README: all listed values are machine-learned estimates of what the stated method would give and should not be cited as calculations or measurements. Some random noise has been added.

Checked the estimated r2SCAN segregation energy (dopant energy at the best interface site minus that inside the semiconductor) for N at a site normally held by Si at the interface of amorphous Tm0.7Al0.3O0.91N0.39 on SiGe3(001) (remark: an idealized interface; a learned potential made the glass) and got -2.10 eV.
Within the estimated r2SCAN+rVV10 approximation, the relaxed film-substrate work of separation for the TiAl(101)/baddeleyite-type HfO2(-111) junction incorporating 6.1 S atoms per square nanometre (remark: this method failed a lab check: a work of adhesion's change between two substrates) takes the value about 0.98 J/m2.
For the nearest-neighbour configuration of substitutional Sb on the B site and the Mo interstitial in cubic BN, we find the estimated HSE06 defect binding energy (pair and separate parts all uncharged, positive means bound) to be about -0.6 eV.
For an overlayer of Rh(111) on In2O3(0001) (corundum structure) with Cl at an areal density of 11.5 nm^-2 at the buried interface (remark: not checked against measurements), estimated r2SCAN gives the work of separation after relaxation as 0.1 J/m2.
Density functional theory with estimated HSE06 puts the neutral complex binding energy for the nearest-neighbour pair of a single Bi atom replacing As and Si at a site normally held by As in zinc-blende GaAs at 0.08 eV.
For one Hf atom in an interstitial position directly beside N at a site normally held by P in InP, the neutral binding energy (referenced to the two isolated neutral defects, positive if pairing is favoured) expected from estimated HSE06 is 1.0 eV.
In this work, the interfacial dopant segregation energy for the B_Si substitutional defect in the interfacial region of TiAl (L10)/SiGe(110) (remark: an idealized interface) at the estimated r2SCAN level is -0.55 eV.
According to estimated HSE06, the defect binding energy (pair and separate parts all uncharged, positive means bound) for the nearest-neighbour configuration of Na at a site normally held by Ge and one Nb atom in an interstitial position in SiGe, ordered as zinc blende (the real alloy is random) equals 2.5 eV.
Checked the estimated HSE06 complex binding energy (sum of the two neutral formation energies minus that of the neutral pair) for germanium containing the Ag-on-Ge substitution and one Ag atom in place of a host Ge atom as nearest neighbours and got 0.23 eV.
Going by estimated r2SCAN+rVV10, the work of adhesion (energy per area to part the interface into relaxed surfaces, leaving the impurity where the energy is lower) for a layer of Ba(110) on a substrate of rock salt-type VC(110) with Zr at a coverage of 2.33 ML sandwiched between them (remark: this method has passed no lab check, and failed one on pairs that react) should be 1.5 J/m².
Note on a substitutional In atom at the junction of Be5Au and Si(001) (remark: an idealized interface): interfacial dopant segregation energy with estimated r2SCAN is -2.0 eV.
What does estimated r2SCAN+rVV10 give for the work of separation (relaxed, with the impurity staying on whichever surface gives the lower energy) of the Pt(001)/ZrO2(001) (tetragonal zirconia structure) interface after the addition of Mg at a dose of 1.2e15 cm^-2 (remark: this method failed a lab check: a work of adhesion's change between two substrates)? about 1.80 J/m².
According to estimated HSE06, the binding energy (neutral pair relative to its separate neutral parts, positive if bound) for CdTe (F-43m) with Cu at an interstitial site sitting right next to one Ni atom in an interstitial position equals 0.9 eV.
For a pair of adjacent defects in SiGe comprising interstitial Li and Ag at a site normally held by Si, the neutral-pair binding energy at the estimated HSE06 level of theory is about 1.41 eV.
